Properties predicted by machine learning for real and hypothetical materials

ML-DFT (r2SCAN) gives tetragonal AuIn3Y (space group I4mm) an elastic constant C12 of 55 GPa.
ML-DFT (r2SCAN) gives orthorhombic Ga2GeZn3 (space group Fmmm) an elastic constant C12 of 51 GPa.
ML-DFT (r2SCAN) gives La12Ta12AlGa9Co2 (space group Immm) an elastic constant C12 of 62 GPa.
ML-DFT (r2SCAN) predicts that BaCa14YCu6Pt14 (space group P4/mmm) has an elastic constant C12 of 53 GPa.